| formula | symmetry | theory | maximum Drude plasma frequency [eV] |
|---|---|---|---|
| Hf2AuP | P21 | ML-r²SCAN | 3.6 |
| La₂Al₅Fe₂Rh₄ | Cmce, No. 64 | ML-r²SCAN | 2.5 |
| Mg₃K₁₂Au | P4/mmm, No. 123 | ML-r²SCAN | 3.1 |
| La₂BiAs₃Ir₂Rh₂ | P4̄m2, No. 115 | ML-r²SCAN | 3.6 |
| Zr6NiSn2 | P-62m | ML-r²SCAN | 5.6 |
| ZrTi₄C₆ | Cmcm, No. 63 | ML-r²SCAN | 3.7 |
| Y2ZnGeSi2 | P63/mmc | ML-r²SCAN | 3.9 |
| Mn₂TiSe₆ | C2/m, No. 12 | ML-r2SCAN+rVV10 | 1.1 |